ML-r²SCAN+U on a learned potential's paths predicts that Cu migration by the vacancy mechanism in Li12Fe2Cu6Mo5O23 (space group C2) (charge: 2, path: the easiest) has an activation barrier for hopping of 0.99 eV. ML-HSE06 on a learned potential's paths gives migration of the Zr vacancy in Ba₃ZrO₅ (space group P6₃/mmc, #194) (ion charge: 3, path: the easiest) an activation barrier for hopping of 2.56 eV. ML-r²SCAN on a learned potential's paths gives diffusion of interstitial Ag in KY₂AgS₄ (space group Cmcm, #63) (ion charge: 1, path: the easiest) an activation barrier for hopping of 0.34 eV. ML-HSE06 on a learned potential's paths predicts that migration of the Sr vacancy in SrLaSi₄N₇ (space group P6₃mc, #186) (ion charge: 2, path: the easiest) has an activation barrier for hopping of 3.02 eV. ML-r²SCAN on a learned potential's paths gives Mg migration by the vacancy mechanism in YMg3Ir2Au2 (space group P1) (path: the easiest) an activation barrier for hopping of 1.11 eV. ML-r²SCAN on a learned potential's paths predicts that migration of the Zn vacancy in La₂NiZn₃ (space group Pmm2, #25) (path: the easiest) has an activation barrier for hopping of 0.59 eV. ML-r²SCAN on a learned potential's paths gives diffusion of interstitial Si in Ba₃Zn₂Si₂ (space group C2/m, #12) (path: the easiest) an activation barrier for hopping of 0.78 eV. ML-r²SCAN on a learned potential's paths predicts that O migration by the interstitial mechanism in NaYAgScO4 (space group P21/m) (charge: -2, path: the easiest) has an activation barrier for hopping of 0.94 eV. ML-r²SCAN on a learned potential's paths predicts that migration of the In vacancy in Cu₆InGe (space group Pmm2, #25) (path: the easiest) has an activation barrier for hopping of 0.77 eV. ML-r²SCAN on a learned potential's paths predicts that diffusion of interstitial B in CeB₂Mo (space group P-4m2, #115) (path: the easiest) has an activation barrier for hopping of 0.91 eV. ML-r²SCAN on a learned potential's paths predicts that N migration by the vacancy mechanism in Ba5B3N6 (space group Im-3m) (path: the easiest) has an activation barrier for hopping of 1.75 eV. ML-HSE06 on a learned potential's paths predicts that Gd migration by the vacancy mechanism in GdVO4 (space group Cmcm) (charge: 3, path: the easiest) has an activation barrier for hopping of 2.01 eV. ML-r²SCAN on a learned potential's paths gives diffusion of interstitial Tl in SrTl₃ (space group Pm-3m, #221) (path: the easiest) an activation barrier for hopping of 0.02 eV. ML-r²SCAN on a learned potential's paths gives diffusion of interstitial Zn in ZnSe (space group P6₃mc, #186) (ion charge: 2, path: the easiest) an activation barrier for hopping of 0.48 eV. ML-r²SCAN+rVV10 on a learned potential's paths predicts that migration of the Ga vacancy in Zr₄GaN₂ (space group Cmcm, #63) (path: the easiest) has an activation barrier for hopping of 1.87 eV. ML-r²SCAN on a learned potential's paths predicts that La migration by the interstitial mechanism in LaN (space group P63/mmc) (charge: 3, path: the easiest) has an activation barrier for hopping of 0.74 eV.